Machine-learning estimates for real and hypothetical materials

Mg5AgIn4 (space group P4/mmm) | ML-r2SCAN | C33 61 GPa
CaIrZn (space group C2/m) | ML-r2SCAN | ε″ (interband, 0.5 eV) 32.8
Hf4CP2Ca (space group No. 164) | ML-r2SCAN | Debye sound velocity v_D 3.15 km s⁻¹
VMnCr (space group No. 156) | ML-r2SCAN | degree of transport spin polarisation 27 %